These calculated values have been blurred a little, so none is exact

Compound & Space group & Case & Theory & Remark & Result \\
\hline
4H-SiC & - & (Sc$_{\mathrm{Si}}$–S$_{\mathrm{C}}$) defect complex & approximate HSE06 hybrid DFT & - & binding energy (positive if they attract) (S_C(+2) + Sc_Si(-1) → S_C–Sc_Si(+1)) 1.63 eV \\
ZnO & - & (F$_{\mathrm{O}}$–Cl$_{\mathrm{O}}$) defect complex & approximate HSE06 hybrid DFT & - & binding energy (positive if they attract) (Cl_O(+1) + F_O(+1) → Cl_O–F_O(+2)) -0.08 eV \\
beta-Si$_{3}$N$_{4}$ & P6$_{3}$/m, hexagonal & (Ge$_{\mathrm{Si}}$–C$_{\mathrm{N}}$) defect complex & approximate HSE06 hybrid DFT & - & binding energy (positive if they attract) (between neutral defects) 0.17 eV \\
Si & - & (Ni$_{\mathrm{i}}$–Ge$_{\mathrm{Si}}$) defect complex & approximate HSE06 hybrid DFT & Ge_Si–Ni_i(0) is lower with its parts further apart & binding energy (positive if they attract) (Ge_Si(0) + Ni_i(0) → Ge_Si–Ni_i(0)) 0.24 eV \\
ordered Hf$_{0.5}$Zr$_{0.5}$O$_{2}$ & Pc, monoclinic & (Ta$_{\mathrm{Hf}}$–Sr$_{\mathrm{Hf}}$) defect complex, compositionally ordered alloy & approximate HSE06 hybrid DFT & Sr_Hf–Ta_Hf(-6) can rearrange into a lower defect; some electrons of Sr_Hf–Ta_Hf(-6) may be the host's own; Sr_Hf–Ta_Hf(-6) may not be converged; some electrons of Ta_Hf(-4) may be the host's own & binding energy (positive if they attract) (Fermi level at the conduction band's bottom) -0.61 eV \\
β-Ga2O3 & C2/m & In on Ga's site next to interstitial O & approximate HSE06 hybrid DFT & - & binding energy (positive if they attract) (In_Ga(0) + O_i(-2) → In_Ga–O_i(-2)) 0.31 eV \\
alpha-Al$_{2}$O$_{3}$ & R$\bar{3}$c, rhombohedral & (Zr$_{\mathrm{Al}}$–Zr$_{\mathrm{Al}}$) defect complex & approximate HSE06 hybrid DFT & - & binding energy (positive if they attract) (Zr_Al(+1) + Zr_Al(+1) → Zr_Al–Zr_Al(+2)) -0.48 eV \\
ZrSiO4 & I41/amd & N on O's site next to N on O's site & approximate HSE06 hybrid DFT & - & binding energy (positive if they attract) (N_O(0) + N_O(+1) → N_O–N_O(+1)) 2.42 eV \\
hexagonal La$_{2}$O$_{3}$ & P$\bar{3}$m1, trigonal & (V$_{\mathrm{O}}$–N$_{\mathrm{O}}$) defect complex & approximate HSE06 hybrid DFT & the host may rearrange around N_O–v_O(+8); N_O–v_O(+8) may not be converged; N_O(+6) may not be converged; a level of N_O–v_O may be missing & binding energy (positive if they attract) (N_O(+6) + v_O(+2) → N_O–v_O(+8)) -1.07 eV \\
monoclinic HfO$_{2}$ & - & (Cu$_{\mathrm{i}}$–S$_{\mathrm{O}}$) defect complex & approximate HSE06 hybrid DFT & a level of S_O–Cu_i may be missing & binding energy (positive if they attract) (S_O(0) + Cu_i(-1) → S_O–Cu_i(-1)) 0.63 eV \\
zinc-blende BN & - & (H$_{\mathrm{i}}$–C$_{\mathrm{B}}$) defect complex & approximate HSE06 hybrid DFT & - & binding energy (positive if they attract) (C_B(+1) + H_i(-1) → C_B–H_i(0)) 2.69 eV \\
monoclinic ZrO$_{2}$ & P2$_{1}$/c, monoclinic & (F$_{\mathrm{i}}$–Hf$_{\mathrm{Zr}}$) defect complex & approximate HSE06 hybrid DFT & Hf_Zr–F_i(+1) can rearrange into a lower defect; Hf_Zr–F_i can rearrange into a lower defect; F_i(+1) can rearrange into a lower defect; F_i can rearrange into a lower defect & binding energy (positive if they attract) (Hf_Zr(0) + F_i(+1) → Hf_Zr–F_i(+1)) 0.67 eV \\
sinoite (Si$_{2}$N$_{2}$O) & - & (V$_{\mathrm{O}}$–B$_{\mathrm{Si}}$) defect complex & approximate HSE06 hybrid DFT & - & binding energy (positive if they attract) (between neutral defects) 2.96 eV \\
GaAs & - & (Li$_{\mathrm{i}}$–Be$_{\mathrm{Ga}}$) defect complex & approximate HSE06 hybrid DFT & - & binding energy (positive if they attract) (between neutral defects) 1.45 eV \\
Ge & - & (V$_{\mathrm{Ge}}$–As$_{\mathrm{Ge}}$) defect complex & approximate HSE06 hybrid DFT & - & binding energy (positive if they attract) (As_Ge(+1) + v_Ge(-4) → As_Ge–v_Ge(-3)) 1.6 eV \\
α-quartz SiO$_{2}$ & P3$_{2}$21, trigonal & (Hf$_{\mathrm{Si}}$–Ga$_{\mathrm{Si}}$) defect complex & approximate HSE06 hybrid DFT & Ga_Si–Hf_Si(-1) is lower with its parts further apart & binding energy (positive if they attract) (Ga_Si(-1) + Hf_Si(0) → Ga_Si–Hf_Si(-1)) 0.19 eV \\
AlAs & - & (Si$_{\mathrm{Al}}$–Si$_{\mathrm{Al}}$) defect complex & approximate HSE06 hybrid DFT & - & binding energy (positive if they attract) (Si_Al(+1) + Si_Al(+1) + 2 e⁻ → Si_Al–Si_Al(0)) 0.22 eV \\
AlN & - & (V$_{\mathrm{Al}}$–Ga$_{\mathrm{Al}}$) defect complex & approximate HSE06 hybrid DFT & Ga_Al–v_Al can rearrange into a lower defect; v_Al can rearrange into a lower defect & binding energy (positive if they attract) (Ga_Al(0) + v_Al(-1) → Ga_Al–v_Al(-1)) -0.06 eV \\
wurtzite GaN & P63mc & C on N's site next to O on N's site & approximate HSE06 hybrid DFT & - & binding energy (positive if they attract) (between neutral defects) 3.21 eV \\
bixbyite In$_{2}$O$_{3}$ & Ia$\bar{3}$, cubic & (F$_{\mathrm{i}}$–F$_{\mathrm{i}}$) defect complex & approximate HSE06 hybrid DFT & F_i–F_i(+1) can rearrange into a lower defect; F_i–F_i can rearrange into a lower defect; F_i(+1) can rearrange into a lower defect; F_i can rearrange into a lower defect & binding energy (positive if they attract) (F_i(0) + F_i(+1) → F_i–F_i(+1)) 0.24 eV \\
rhombohedral LaAlO$_{3}$ & - & (V$_{\mathrm{Al}}$–F$_{\mathrm{O}}$) defect complex & approximate HSE06 hybrid DFT & - & binding energy (positive if they attract) (F_O(+1) + v_Al(-3) → F_O–v_Al(-2)) 1.38 eV \\
HfSiO$_{4}$ & I4$_{1}$/amd, tetragonal & (F$_{\mathrm{O}}$–F$_{\mathrm{O}}$) defect complex & approximate HSE06 hybrid DFT & - & binding energy (positive if they attract) (F_O(+1) + F_O(+1) → F_O–F_O(+2)) -0.31 eV \\
MgO & - & (Ti$_{\mathrm{Mg}}$–Ga$_{\mathrm{Mg}}$) defect complex & approximate HSE06 hybrid DFT & - & binding energy (positive if they attract) (Fermi level at the conduction band's bottom) -0.06 eV \\
CuAu-I ordered InGaAs2 & P-4m2 & Si on Ga's site next to a vacancy of In, an ordered alloy & approximate HSE06 hybrid DFT & Si_Ga–v_In can rearrange into a lower defect; v_In can rearrange into a lower defect & binding energy (positive if they attract) (between neutral defects) 1.03 eV \\
InP & - & (Zn$_{\mathrm{In}}$–Si$_{\mathrm{In}}$) defect complex & approximate HSE06 hybrid DFT & - & binding energy (positive if they attract) (between neutral defects) 1.61 eV \\